Surrogate-model predictions for known or invented materials.

Calculations on W7ZrC12 (Pm) with ML-r²SCAN, quasi-harmonic to first order yield a r²SCAN orientation-averaged coefficient of linear thermal expansion at 300 K of 4 ppm/°C.

Calculations on Nb3Ge2 (P4/mbm) with ML-r²SCAN yield a mean linear CTE at 300 K of 8 ppm/°C.

Calculations on Mo2Fe3O9 (P21) with ML-r²SCAN yield a mean linear CTE at 300 K of 8 ppm/°C.

Calculations on Al3Pt5 (I4/mcm) with ML-r²SCAN, quasi-harmonic to first order yield a r²SCAN orientation-averaged coefficient of linear thermal expansion at 300 K of 10 ppm/°C.